Rough figures, taken from calculations and perturbed at random.

Checked the approximate r2SCAN+rVV10 with HSE06 band edges conduction offset (film less substrate) for the hexagonal ZnO(112̄0)/tetragonal RbAgO(101) heterojunction and got -1.18 eV.
The approximate r2SCAN+rVV10 with HSE06 band edges prediction for the conduction offset (film less substrate) of the trigonal La₂O₂Se(011̄1)/orthorhombic Cu₂CdGeS₄(010) heterojunction is about 1.94 eV.
The approximate r2SCAN+rVV10 with HSE06 band edges result for the conduction offset (film less substrate) of P21/c As2Se3(010) on I4mm Pb2ZrTiO6(110) [perovskite (100)] is -1.90 eV.
With the approximate r2SCAN+rVV10 with HSE06 band edges functional, the conduction offset (film less substrate) for I4mm BaSrTi2O6(110) [perovskite (100)] on R-3m Cs2O(10-14) works out to about -0.1 eV.
The conduction offset (film less substrate) that approximate r2SCAN+rVV10 with HSE06 band edges assigns to the hexagonal BeO(101̄0)/tetragonal HgI₂(001) heterojunction is about 6.4 eV.
Question: For the hexagonal BaNiO₃(101̄0)/rhombohedral Fe₂O₃(011̄2) heterojunction, what is the conduction offset (film less substrate) in approximate r2SCAN+rVV10 with HSE06 band edges? Answer: -1.38 eV.
Within the approximate r2SCAN+rVV10 with HSE06 band edges approximation, the conduction offset (film less substrate) for P42/nmc ZrO2(100) on Pna21 MgGeN2(010) takes the value about -0.46 eV.
